Surrogate-model predictions

Q: What does surrogate r²SCAN+rVV10 give for C15 YPt2(110) deposited on tetragonal Cu2ZnGeS4(110) (remark: this method failed a lab check: work of separation)?
A: The work of separation is 1.8 J/m².

Q: What does surrogate r²SCAN+rVV10 give for BeO(10$\bar{1}$0) (P6$_{3}$mc) on CaBr$_{2}$(100) (Pnnm)?
A: The work of separation is 0.6 J/m².